Estimated by a model fitted to DFT

formula  theory  remark  separation work [J/m²]
tetragonal Pt₃Ge(101) on top of palmierite-type Ba₃P₂O₈(0001)  ML-predicted r2SCAN+rVV10  this method failed a lab check: work of separation  0.7